tetragonal Ba5Pd2Pb intermetallic [#140] by ML-r2SCAN -> estimated band-gap energy 0.00 eV
LaIrAl6 [P4/mmm] by ML-r2SCAN -> ΔEf -0.62 eV/atom
PdCu3 on InGaP2(001) by ML-r2SCAN with HSE06 band edges (remark: this method failed a lab check) -> electron barrier height 0.88 eV
(101)-oriented tetragonal Ca8Pd23TeO32 surface [#119] by ML-r2SCAN -> γ_surf 1.52 J m⁻²
orthorhombic ordered Cs0.5Li0.5YO2 [#63] by ML-HSE06 -> ΔEf -2.89 eV/atom
Zn2Ga6Te9Se2 [I-4], Ru on Zn's site, in the growth that favours it most by ML-r2SCAN+rVV10 with HSE06 band edges (remark: further charges may be stable) -> energy of defect formation with the Fermi level at the gap centre 1.70 eV
orthorhombic KTb2CuSe4 (potassium terbium copper selenide) [#63] by ML-r2SCAN -> shear modulus of elasticity 28.1 GPa
monoclinic La2Si2O7(011)/pyrochlore Gd2Ti2O7(100) heterostructure by ML-r2SCAN+rVV10 with HSE06 band edges (remark: 4f levels left out) -> hole barrier from the film into the substrate -0.04 eV